# Output of a DFT surrogate for possibly hypothetical materials

Ti$_{2}$O$_{3}$(CrO$_{4}$) (Cccm) was studied in ML-r2SCAN, where its enthalpy of formation equals -2.62 eV atom⁻¹.

the (110) FeCoPt$_{2}$ surface (P4/mmm) was studied in ML-r2SCAN, where its surface energy σ equals 2.23 J m⁻².

Within ML-r2SCAN+U, a neutral missing O atom in Cu$_{3}$Co(PO$_{4}$)$_{4}$ (Pm) (O-rich regime) is found to have a defect formation energy of 0.61 eV.

Mg$_{2}$Ge$_{3}$O$_{8}$ (R$\bar{3}$m) was studied in ML-r2SCAN, where its predicted band gap equals 4.13 eV.